# Machine-learning estimates for materials that may not exist (not simulated directly)

hexagonal CuSbSe (No. 174) | ML-r²SCAN | plasma energy ħω_p 1.8 eV
cubic ordered MgTe₀.₂₅Se₀.₇₅ (No. 215), vacancy on the selenium sublattice | ML-DD-RSH-CAM (remark: further charges may be stable) | (0/1-) defect level above the top of the valence band 3.8 eV
bcc Co, dilute solid solution of niobium | ML-r²SCAN | solution energy E_sol (elemental solute reference) 0.0 eV
trigonal HfS₂ (No. 164), fluorine-for-sulfur substitution | ML-r2SCAN+rVV10 with HSE06 band edges (remark: further charges may be stable) | (0/1-) defect level above the top of the valence band 2.0 eV
YZn(110) (Pm-3m) on GeO₂(100) (P4₂/mnm) | ML-r2SCAN+rVV10 with HSE06 band edges (remark: this method failed a lab check) | Schottky barrier Φn -0.2 eV
orthorhombic ZrMgCoCu (No. 47) | ML-r²SCAN | plasma energy ħω_p 3.4 eV
orthorhombic Lu₂BiSb (No. 65) | ML-r2SCAN+rVV10 | E_f -1.0 eV/atom
WIr3 on SiGe(001) | ML-r²SCAN | interfacial energy σ 0.5 J/m²
orthorhombic Na₈Li₄Si₃Ge₃O₁₈ (No. 44) | ML-r²SCAN | CBM effective mass 0.5 m0
AlAs₀.₇₅P₀.₁₂₅Sb₀.₁₂₅/GaAs interface, strained to Al₀.₈₇₅Ga₀.₁₂₅Sb (001) | ML-HSE06 with spin–orbit coupling (remark: this method failed a lab check) | ΔEv (AlAs₀.₇₅P₀.₁₂₅Sb₀.₁₂₅ relative to GaAs) -0.4 eV
Ra3Al2SbP5 (P1) | ML-r2SCAN+rVV10 | CBM effective mass 0.6 m0
a-(TiO₂)₀.₆₂₁(Ga₂O₃)₀.₂₇₆(Y₂O₃)₀.₁₀₃ | ML-r²SCAN (remark: a learned potential made the glass) | energy of formation -2.8 eV/atom
monoclinic Ta₂Se (No. 11) | ML-r²SCAN | estimated E_gap 0.0 eV
BaHf₀.₅Ti₀.₅O₃/BaZr₀.₂₅Sn₀.₇₅O₃ interface, strained to SrSnO₃ (001) | an ML model of a dielectric-dependent hybrid with spin–orbit coupling (remark: this method failed a lab check) | ΔEv (BaHf₀.₅Ti₀.₅O₃ relative to BaZr₀.₂₅Sn₀.₇₅O₃) 0.5 eV
BaSnO₃/K₀.₅Ag₀.₅NbO₃ interface, strained to Ba₀.₅Pb₀.₅Zr₀.₂₅Sn₀.₇₅O₃ (001) | an ML model of a dielectric-dependent hybrid with spin–orbit coupling (remark: this method failed a lab check) | ΔEc (K₀.₅Ag₀.₅NbO₃ relative to BaSnO₃) 0.2 eV
tetragonal CaIrZnGa₂ (No. 123) | ML-r²SCAN | K0 91 GPa